Calculated results with some random noise added

[approximate HSE06] α-quartz SiO2, C_Si-Cu_i pair (remark: the host may rearrange around C_Si–Cu_i(-1); C_Si–Cu_i can rearrange into a lower defect): transition level below conduction band (0/-1) = 2.38 eV
[approximate HSE06] 4H-SiC, nearest-neighbour pair of an extra N atom between lattice sites and the P_Si substitutional defect: +2/+1 level below the conduction band minimum = 3 eV
[approximate HSE06] w-AlN, Sc_Al substitution next to a N_i interstitial: +2/+1 transition level relative to the CBM (downward) = 4.95 eV
[approximate HSE06] beta-Si3N4 (P63/m), phosphorus in place of one silicon atom next to the silicon vacancy (remark: the host may rearrange around P_Si–v_Si(0); the host may rearrange around P_Si–v_Si(-1); P_Si–v_Si can rearrange into a lower defect): charge transition level (0/-1) below the conduction band minimum = 4.81 eV
[approximate HSE06] monoclinic HfO2 (P21/c), S on O's site next to Ta on Hf's site (remark: some electrons of S_O–Ta_Hf(-2) may be the host's own; a level of S_O–Ta_Hf may be missing): -1/-2 thermodynamic level below the CBM = 0.27 eV
[approximate HSE06] cubic Y2O3 (Ia-3), N_O substitution beside Hf at an Y site: energy of the 0/-1 transition below the conduction band bottom = 0.53 eV